Learned estimates of DFT results for real and hypothetical materials

[ML-r²SCAN] YbAlO3 (ytterbium orthoaluminate) [R-3c], at 300 K: median free path (heat carriers) = 29.8 nm
[ML-r²SCAN] Y2SSeF2 [P6_3/m], at 300 K: median free path (heat carriers) = 21.5 nm